These calculated values have been blurred a little, so none is exact.

Evaluating the metastable (+2/+1) defect level above the top of the valence band for a defect pair of F substituting for O and Sb substituting for Ge in rutile GeO₂ (#136) with approximate DFT-HSE06 gives 3.5 eV.
For the AlGaAs (Al fraction 0.5)–Al₀.₅₆₂₅Ga₀.₄₃₇₅As₀.₆₂₅P₀.₃₇₅ heterointerface, strained to GaAs (110), the VBO (Al₀.₅Ga₀.₅As − Al₀.₅₆₂₅Ga₀.₄₃₇₅As₀.₆₂₅P₀.₃₇₅) expected from approximate HSE06+SOC is about 0.27 eV.
Density functional theory with approximate DFT-r2SCAN puts the change in the band discontinuities (Si₀.₅Ge₀.₅ minus silicon) for C replacing Ge or Si at the interface between Si₀.₅Ge₀.₅ and the Si(001) substrate (sheet concentration of 0.84×10¹⁴ atoms/cm²) (remark: the alloy is an ordered stand-in) at about 0.02 eV.
For the LaAl₀.₂₅Sc₀.₇₅O₃–SrZr₀.₅Hf₀.₅O₃ heterointerface, strained to SrZr₀.₅Hf₀.₅O₃ (001) (remark: this method failed a lab check: barrier for electrons), the CBO (SrZr₀.₅Hf₀.₅O₃ − LaAl₀.₂₅Sc₀.₇₅O₃) expected from approximate dielectric-dependent hybrid+SOC is -0.93 eV.
We consider vacancy-assisted diffusion of substitutional Cu on Co sites in hcp Co (#194), for which the approximate DFT-r2SCAN diffusion activation energy is 2.7 eV.
The approximate DFT-HSE06 prediction for the impurity segregation energy (interface minus bulk Si₀.₅Ge₀.₅) of S replacing Ge or Si at the interface between Si₀.₅Ge₀.₅ and the Si(001) substrate (sheet concentration of 1.69×10¹⁴ atoms/cm²) (remark: the alloy is an ordered stand-in) is -0.11 eV.
For the Si/Si₀.₇₅Ge₀.₂₅(001) heterostructure with Al replacing an interfacial Ge or Si atom (sheet concentration of 1.66×10¹⁴ atoms/cm²) (remark: the alloy is an ordered stand-in), the approximate DFT-r2SCAN impurity segregation energy (interface minus bulk Si₀.₇₅Ge₀.₂₅) is about 0.02 eV.
In this work, the upper bound to the energy barrier for 2D migration in the (0 1 0) plane for vacancy-assisted diffusion of substitutional Ta on Hf sites in polar orthorhombic HfO₂ (#29, q=-3) at the approximate DFT-r2SCAN level is about 3.43 eV.
Note that the approximate DFT-r2SCAN lowest total energy found for defects 5.08 Å apart minus that of the nearest pair in the 0 charge state for a defect pair of O substituting for S and W substituting for Mo in molybdenite (MoS₂) (#194) is 0.14 eV.
The approximate r²SCAN+rVV10 with HSE06 band edges number for the VBO (SrTiO₃ − BiAlO₃) of cubic SrTiO₃ (110) on top of rhombohedral BiAlO₃ (112̄0) is 0.2 eV.
The approximate DFT-r2SCAN data give the segregation energy from bulk Ge for Sn_Ge at the GaAs/Ge(001) heterointerface (sheet concentration of 1.55×10¹⁴ atoms/cm²) as -0.20 eV.
Approximate HSE06+SOC puts the CBO (In₀.₀₆₂₅Al₀.₉₃₇₅N − In₀.₁₈₇₅Ga₀.₈₁₂₅N) for the InGaN (In fraction 0.1875)–InAlN (In fraction 0.0625) heterointerface, strained to GaN (0001) at 1.64 eV.
